Surrogate-model predictions for real and hypothetical materials (not calculations).

When R-3m RbDyS2(10-14) on F-43m BeTe(111)B is calculated with ML-r2SCAN+rVV10, the interface dipole is -2.0 eV. We ran ML-r2SCAN+rVV10 on Pnma GdAlO3(100) on I-42d CuGaS2(101) and found that its interface dipole is -1.2 eV. We ran ML-r2SCAN+rVV10 on cesium sulfide (001)/lanthanum oxyfluoride (100) and found that its interface dipole is -0.4 eV. We ran ML-r2SCAN+rVV10 on PrMg(100)/tellurium dioxide (101) and found that its interface dipole is -1.5 eV. When gold(111)/zinc antimonate (101) is calculated with ML-r2SCAN+rVV10, the interface dipole is -1.0 eV. We ran ML-r2SCAN+rVV10 on Ca3VN3(010)/Cd2GeAs4(001) and found that its interface dipole is -2.3 eV. When antimony selenide (100)/lanthanum vanadate (010) is calculated with ML-r2SCAN+rVV10, the interface dipole is -0.1 eV. We ran ML-r2SCAN+rVV10 on Pmmn Ag3Sn(100) on R-3m RbDyS2(0001) and found that its interface dipole is 2.7 eV. We ran ML-r2SCAN+rVV10 on monoclinic molybdenum dioxide (010)/zinc rhodium oxide (100) and found that its interface dipole is 1.1 eV. We ran ML-r2SCAN+rVV10 on R-3 ZnPtF6(01-12) on Fm-3m ZrO2(111) and found that its interface dipole is 1.3 eV. We ran ML-r2SCAN+rVV10 on arsenic telluride (001)/zinc-blende boron nitride (110) and found that its interface dipole is -0.3 eV. We ran ML-r2SCAN+rVV10 on lead telluride (110)/scandium tantalate (110), lattice match 2 and found that its interface dipole is 0.0 eV. When Fd-3m ZnAl2O4(100) on Fm-3m SrSe(100) is calculated with ML-r2SCAN+rVV10, the interface dipole is 1.9 eV. We ran ML-r2SCAN+rVV10 on F-43m InP(110) on Pnma GaO2H(100) and found that its interface dipole is 0.0 eV. We ran ML-r2SCAN+rVV10 on sodium telluride (110)/titanium dioxide (110) [P42/mnm] and found that its interface dipole is -0.9 eV. We ran ML-r2SCAN+rVV10 on Ga2AsP(100) [zincblende (110)]/cesium hydride (100) and found that its interface dipole is 1.9 eV. When hexagonal cadmium selenide (11-20)/SrZn2As2(0001) is calculated with ML-r2SCAN+rVV10, the interface dipole is 0.4 eV. We ran ML-r2SCAN+rVV10 on cubic lanthanum aluminate (110)/magnesium aluminate (110) and found that its interface dipole is -0.2 eV. When argon(100)/strontium titanate (100) is calculated with ML-r2SCAN+rVV10, the interface dipole is -0.3 eV. When P-42m AgIn5Se8(001) on P63mc BeO(11-20) is calculated with ML-r2SCAN+rVV10, the interface dipole is 0.0 eV. When ThNi2(10-11)/zinc germanium nitride (010) is calculated with ML-r2SCAN+rVV10, the interface dipole is -1.5 eV. We ran ML-r2SCAN+rVV10 on niobium-tin(100)/ZnPtF6(01-12) and found that its interface dipole is -3.4 eV. When PdCoO2(0001)/boron arsenide (110) is calculated with ML-r2SCAN+rVV10, the interface dipole is -0.6 eV. We ran ML-r2SCAN+rVV10 on erbium(10-10)/cubic zinc sulfide (100) and found that its interface dipole is -1.8 eV. We ran ML-r2SCAN+rVV10 on lead telluride (110)/rhombohedral lanthanum aluminate (11-20) and found that its interface dipole is 0.0 eV. We ran ML-r2SCAN+rVV10 on ferroelectric orthorhombic hafnium oxide (100)/indium niobate (010) and found that its interface dipole is 1.0 eV. We ran ML-r2SCAN+rVV10 on tetragonal lead titanate (210)/Cu2HgSiTe4(001) and found that its interface dipole is 0.0 eV. When Im-3m Ta(110) on P42/mnm MgTa2O6(100) is calculated with ML-r2SCAN+rVV10, the interface dipole is -0.1 eV. We ran ML-r2SCAN+rVV10 on Ru2Si(001)/trigonal lanthanum oxide (0001) and found that its interface dipole is 1.6 eV. We ran ML-r2SCAN+rVV10 on titanium aluminide (101)/K2PtS2(011), lattice match 2 and found that its interface dipole is 2.8 eV. We ran ML-r2SCAN+rVV10 on gold(100)/copper zinc germanium selenide (001) and found that its interface dipole is 0.6 eV. We ran ML-r2SCAN+rVV10 on AlInP2(100) [zincblende (110)]/copper tantalum sulfide (100) and found that its interface dipole is 0.7 eV.